Machine-learning estimates, not calculations

[ML-predicted r2SCAN+rVV10] orthorhombic TiGe2(111) on rhombohedral CuGaO2(01-12) (remark: this method failed a lab check: work of separation): interfacial work of separation = 0.7 J/m^2
[ML-predicted r2SCAN+rVV10] monoclinic ZrTe3(001) on tetragonal Ag2ZnSnS4(001) (remark: this method failed a lab check: work of separation): interfacial work of separation = 0.5 J/m^2
[ML-predicted r2SCAN+rVV10] monoclinic Nb2Se3(10-1) on cubic Co2MnAl(111): interfacial work of separation = 2.1 J/m^2
[ML-predicted r2SCAN+rVV10] cubic CoSi(111) on trigonal SrSb2O6(11-20) (remark: this method failed a lab check: work of separation): interfacial work of separation = 2.4 J/m^2